Estimated by a model fitted to DFT

According to ML-r²SCAN, Mo hopping between interstitial positions in anatase TiO₂ (I4₁/amd) (+4 charge state) has a migration barrier of 1.72 eV.
According to ML-estimated HSE06, the Na-W pair (Naᵢ–W_Zr) in monoclinic ZrO₂ (remark: shallow levels aren't counted) has a donor ionization energy (+/0) of 0.7 eV.
According to ML-estimated HSE06, Lu on Hf's site next to Zn on Hf's site in HfZrO4 (Pc) (an ordered alloy) (remark: shallow levels aren't counted) has a (-/3-) level relative to the valence band maximum of 1.48 eV.
At the estimated HSE06 level, the Ca-Ag pair (Ca_Ga–Ag_Ga) in hexagonal GaN (remark: shallow levels aren't counted) shows a (+/0) level relative to the valence band maximum of 0.15 eV.